# Properties predicted by machine learning for known or invented materials (not simulated directly)

YAlO3 (Pnma), aluminum self-interstitial
functional: ML-r2SCAN with HSE06 band edges
remark: further charges may be stable
(+/0) thermodynamic transition level above the valence band edge: 6.58 eV

NH4HPO3F (P-1)
functional: ML-r2SCAN+rVV10 and HSE06
static dielectric constant ε_0: 4.54

SrAg (Pnma)
functional: ML-r²SCAN
electron-phonon resistivity at 300 K: 18.5 μΩ·cm

Nd12Pt7In (I4/mcm)
functional: ML-r²SCAN
shear modulus G: 17.9 GPa

NaMo6Zn8 (R-3)
functional: ML-GGA-PBEsol
estimated bandgap energy: 0.00 eV

Sr7Cl2F12 (P-6)
functional: ML-DD-r2SCANH with spin-orbit coupling
estimated bandgap energy: 10.42 eV

ZrTi2Se4 (C2/m)
functional: ML-r2SCAN+rVV10
bulk modulus K: 75 GPa

IrSn2/Si(100) metal-semiconductor junction, with interfacial Se
functional: ML-r2SCAN with HSE06 band edges
remark: this method failed a lab check
φ_Bn: 0.50 eV

(Ga,U)O_x-inserted amorphous SiO2/HfO2 (inserted cations: 75% Ga, 25% U)
functional: ML-r²SCAN
remark: a learned potential made the glass; this method failed a lab check; the HfO2 is largely crystalline
ΔV_th: 0.070 V

amorphous Ge0.54Y0.39Ta0.07O1.84
functional: an ML model of a learned potential
ρ: 4.61 g/cm3

YRh/ZnO(000-1) metal-semiconductor junction
functional: ML-r2SCAN with HSE06 band edges
remark: this method failed a lab check
φ_Bn: 0.01 eV

Hf5Ga3/GaN(10-10) metal-semiconductor junction
functional: ML-r2SCAN with HSE06 band edges
remark: this method failed a lab check
φ_Bn: 0.65 eV